Machine-learning estimates, not calculations

monoclinic HfO2, interstitial Li next to interstitial Mn by ML-predicted HSE06 (remark: shallow levels aren't counted) => (+1/0) level measured from the valence band maximum 4.07 eV